Learned estimates of DFT results for known or invented materials:

orthorhombic NdNi4Cu(2 2 1) surface (space group Cmmm) / ML-r²SCAN / WF 3.88 eV
cubic Pu4Al2N (space group Fd-3m) / ML-GGA-PBEsol / electrical resistivity at 300 K 187 micro-ohm cm
Pd(111) on MgO(001) (rock salt structure) / ML-r2SCAN+rVV10 with HSE06 band edges / electron Schottky barrier 4.13 eV
monoclinic Dy2Zr2O7 (space group Pm) / ML-HSE06, on the structure from r2SCAN / high-frequency dielectric constant (HSE06) 4.18
GaAs0.875Sb0.125/In0.3125Al0.6875As0.5625Sb0.4375 interface, strained to InP (110) / ML-HSE06 + spin-orbit coupling (remark: this method failed a lab check) / barrier height for holes going from GaAs0.875Sb0.125 to In0.3125Al0.6875As0.5625Sb0.4375 0.05 eV
Fe7Co3O16 (space group Pnma) / ML-r2SCANh / formation energy from the elements -1.54 eV/atom
HfSiS/single-layer GaS junction / ML-r2SCAN+rVV10 with HSE06 band edges (remark: this method failed a lab check) / electron Schottky barrier 1.19 eV
amorphous Si54Al25Ca21 oxide / ML-r2SCAN+rVV10 (remark: a learned potential made the glass) / ΔE_f -3.14 eV/atom
monoclinic Ca2Mg4Ga2Ge3N10 (space group C2/c) / ML-r²SCAN / shear modulus 76 GPa
cubic Sn3S4 (space group Pm-3m) / ML-r²SCAN / estimated E_gap 0.00 eV
monoclinic lithium copper pyrophosphate (space group C2/c), substitutional F on the O site / ML-DD-RSH-CAM (remark: further charges may be stable) / (0/-1) charge transition level above the VBM 6.35 eV
trigonal UCu2P2(10-11) surface (space group P-3m1) / ML-r²SCAN / E_surf 0.89 J/m^2
rhombohedral CdAlAsS (space group R3m) / ML-r²SCAN / static k value 9.8
amorphous Si11Se77S12 / ML-r2SCAN+rVV10 (remark: a learned potential made the glass) / density ρ 3.68 g/cm³
monoclinic SrGeAs2 (space group C2/c) / ML-r²SCAN / m_e* 0.43 m_e
rhombohedral CaIn2O(BO3)2(0001) surface (space group R32) / ML-r2SCAN+U / E_surf 0.87 J/m^2
Ag(100)/single-layer α-In2Se3 (tetrahedral In down) junction / ML-r2SCAN+rVV10 / unrelaxed work of adhesion 0.56 J/m^2
monoclinic Tl3La2CeS6 (space group C2/m) / ML-r2SCAN+rVV10 / m_e* 7.5 m_e
IrTe2/single-layer MoSSe (S side down) junction / ML-r2SCAN+rVV10 with HSE06 band edges (remark: this method failed a lab check) / electron Schottky barrier 0.57 eV
tetragonal La2Pb2SmCu3O8 (space group P4/mmm) / ML-HSE (remark: 4f levels left out) / estimated E_gap 1.80 eV
VNi3(001)/Ba2ZnBi2(110) interface / ML-r2SCAN+rVV10 (remark: this method failed a lab check) / interfacial work of separation 1.74 J/m^2
I4/mmm Th2N2Te(103) on Pnma Ca2GeO4(010) / ML-r2SCAN+rVV10 (remark: this method failed a lab check) / interfacial work of separation 1.26 J/m^2
amorphous Nb57Ti39Y4 oxide / ML-r2SCAN+rVV10 (remark: a learned potential made the glass) / density ρ 4.29 g/cm³
monoclinic Y3FeSi3 (space group C2/m), Fe/Si site exchange, charge: 0 / ML-r²SCAN / formation energy of a close antisite pair 1.84 eV